# Predictions of a model fitted to DFT for possibly hypothetical materials (not first-principles results)

With ML-r²SCAN, we obtain for glassy 49.1TiO2-33.9GeO2-10.5Ta2O5-6.4Nb2O5 (mol%) (remark: a learned potential made the glass) a low-frequency dielectric constant of 16.5.
Calculations on glassy 59.3SnO2-30.8ZnO-9.9In2O3 (mol%) with ML-r²SCAN (remark: a learned potential made the glass) yield a low-frequency dielectric constant of 15.0.
Calculations on amorphous Ca65H35 at 2.133 g/cm³ with ML-r²SCAN (remark: a learned potential made the glass) yield a low-frequency dielectric constant of 12.7.
Calculations on glassy 69.5Ta2O5-22BaO-8.5HfO2 (mol%) with ML-r²SCAN (remark: a learned potential made the glass) yield a low-frequency dielectric constant of 18.2.
With ML-r²SCAN, we obtain for glassy Y0.51Si0.41La0.08O0.093N1.074 (remark: a learned potential made the glass) a low-frequency dielectric constant of 18.1.
Calculations on glassy Hf0.58Y0.32Ga0.1O1.462N0.218 with ML-r²SCAN (remark: a learned potential made the glass) yield a low-frequency dielectric constant of 19.7.
Calculations on amorphous In51Hf40Sn9 oxide with ML-r²SCAN (remark: a learned potential made the glass) yield a low-frequency dielectric constant of 17.3.
With ML-r²SCAN, we obtain for glassy 59.9SiO2-27.1ZrO2-13B2O3 (mol%) (remark: a learned potential made the glass) a low-frequency dielectric constant of 6.25.